Values estimated by a neural network:

With ML-r2SCAN+rVV10 with HSE06 band edges, we obtain for the PbZrO3(001) [Pbam]/BaTiO3(100) [Amm2] interface a barrier height for holes going from the film to the substrate of 0.71 eV.

With ML-r2SCAN+rVV10 with HSE06 band edges, we obtain for P212121 BaSiO3(001) on Pm-3m Mg3NF3(100) a barrier height for holes going from the film to the substrate of -1.76 eV.

Calculations on I4/mmm Sr4P2O(001) on P31c Si3N4(10-10) with ML-r2SCAN+rVV10 with HSE06 band edges yield a barrier height for holes going from the film to the substrate of 2.00 eV.

Calculations on the Si2CN4(100) [Aea2]/HgF2(110) [Fm-3m] interface with ML-r2SCAN+rVV10 with HSE06 band edges yield a barrier height for holes going from the film to the substrate of 1.45 eV.

Calculations on the In4Sn3O12(001) [P-1]/CaCrO4(100) [I4_1/amd] interface with ML-r2SCAN+rVV10 with HSE06 band edges yield a barrier height for holes going from the film to the substrate of 0.37 eV.

Calculations on the PbS(100) [Fm-3m]/Y3Al5O12(110) [Ia-3d] interface with ML-r2SCAN+rVV10 with HSE06 band edges yield a barrier height for holes going from the film to the substrate of 3.07 eV.

Calculations on Fm-3m PbTe(100) on Fd-3m MgIn2S4(100) with ML-r2SCAN+rVV10 with HSE06 band edges yield a barrier height for holes going from the film to the substrate of 2.21 eV.

Calculations on R-3m RbLuS2(0001) on Fm-3m MgO(100), fit 2 with ML-r2SCAN+rVV10 with HSE06 band edges yield a barrier height for holes going from the film to the substrate of 4.26 eV.

Calculations on the PbF2(111) [Fm-3m]/InGaZnO4(11-20) [R3m] interface with ML-r2SCAN+rVV10 with HSE06 band edges yield a barrier height for holes going from the film to the substrate of -0.62 eV.

With ML-r2SCAN+rVV10 with HSE06 band edges, we obtain for the SiO2(01-11) [P3_221]/Bi2O2Se(103) [I4/mmm] interface a barrier height for holes going from the film to the substrate of -2.96 eV.

Calculations on the In6S7(001) [P2_1/m]/SnO2(101) [P4_2/mnm] interface with ML-r2SCAN+rVV10 with HSE06 band edges yield a barrier height for holes going from the film to the substrate of 2.89 eV.

With ML-r2SCAN+rVV10 with HSE06 band edges, we obtain for Fm-3m CaO(100) on I4/m Ga2Te5(101) a barrier height for holes going from the film to the substrate of -1.49 eV.

With ML-r2SCAN+rVV10 with HSE06 band edges, we obtain for Fddd Ag2SeO4(001) on R-3c Fe2O3(0001) a barrier height for holes going from the film to the substrate of -0.05 eV.

Calculations on the ZnTe(110) [F-43m]/Li2AgSb(100) [F-43m] interface with ML-r2SCAN+rVV10 with HSE06 band edges yield a barrier height for holes going from the film to the substrate of -1.65 eV.

With ML-r2SCAN+rVV10 with HSE06 band edges, we obtain for the Y3TaO7(100) [C222_1]/SrTiO3(100) [Pm-3m] interface a barrier height for holes going from the film to the substrate of 0.08 eV.

Calculations on the Sc2O3(110) [Ia-3]/CaF2(110) [Fm-3m] interface with ML-r2SCAN+rVV10 with HSE06 band edges yield a barrier height for holes going from the film to the substrate of 2.91 eV.

Calculations on the SrF2(111) [Fm-3m]/Nb2O5(100) [C2/c] interface with ML-r2SCAN+rVV10 with HSE06 band edges yield a barrier height for holes going from the film to the substrate of -1.94 eV.

With ML-r2SCAN+rVV10 with HSE06 band edges, we obtain for P-3m1 MgCl2(0001) on I41/a NbO2(100) a barrier height for holes going from the film to the substrate of -4.09 eV.

With ML-r2SCAN+rVV10 with HSE06 band edges, we obtain for P-4m2 InGaSb2(100) [zincblende (110)] on I-42d CuInTe2(001) a barrier height for holes going from the film to the substrate of 0.18 eV.

Calculations on the SrF2(111) [Fm-3m]/Sb2S3(100) [Pnma] interface with ML-r2SCAN+rVV10 with HSE06 band edges yield a barrier height for holes going from the film to the substrate of -3.94 eV.

Calculations on the Bi12SiO20(110) [I23]/SnO(001) [P4/nmm] interface with ML-r2SCAN+rVV10 with HSE06 band edges yield a barrier height for holes going from the film to the substrate of -1.84 eV.

With ML-r2SCAN+rVV10 with HSE06 band edges, we obtain for the AlP(110) [F-43m]/CdS(110) [F-43m] interface a barrier height for holes going from the film to the substrate of 0.63 eV.

With ML-r2SCAN+rVV10 with HSE06 band edges, we obtain for the CuPN2(101) [I-42d]/SrY2O4(001) [Pnma] interface, coincidence cell 2 a barrier height for holes going from the film to the substrate of 1.12 eV.

With ML-r2SCAN+rVV10 with HSE06 band edges, we obtain for the BN(0001) [P6_3/mmc]/Gd3NbO7(010) [Cmcm] interface (remark: 4f levels left out) a barrier height for holes going from the film to the substrate of 0.04 eV.